Machine-learning estimates:

ML-r2SCAN+rVV10 with HSE06 band edges gives the single-layer ZrSe$_{2}$/Ti$_{2}$CCl$_{2}$ interface (remark: this method failed a lab check) a Schottky barrier to the conduction band of 0.23 eV.
ML-r2SCAN+rVV10 with HSE06 band edges gives monolayer PbI2 on Td-WTe2 (remark: this method failed a lab check) a Schottky barrier to the conduction band of 0.41 eV.
ML-r2SCAN+rVV10 with HSE06 band edges predicts that the single-layer MoSSe (S side down)/Cu$_{3}$Au(111) interface (remark: this method failed a lab check) has a Schottky barrier to the conduction band of 0.39 eV.
ML-r2SCAN+rVV10 with HSE06 band edges gives the single-layer phosphorene/TiSe$_{2}$ interface (remark: this method failed a lab check) a Schottky barrier to the conduction band of 1.27 eV.